Estimates, from a fitted model

Columns: ML-estimated lowest direct gap [eV]; ML-estimated thermal conductivity [W/(m K)]; ML-estimated static dielectric constant; ML-estimated melting point [kelvins]
Zr0.5Pb0.5O2 | 3.1, 4.88, 22.6, 1828
TiIrBi | 1.8, 8.0, 27.6, 1700
Ca3.2Y0.8Bi3 | 0.61, 1.26, 21.1, 1629
(CH3OH3)3I2Cl9 | 5.0, 0.78, 4.34, 326
CsCdAsS4 (Pnma) | 3.1, 0.89, 8.8, 890
NbCu3O4 | 1.7, 1.83, 11.9, 1432
La0.8Bi1.2S3 | 1.5, 0.71, 44.3, 1378
CsH7C2SeBr4 | 3.7, 0.73, 4.92, 408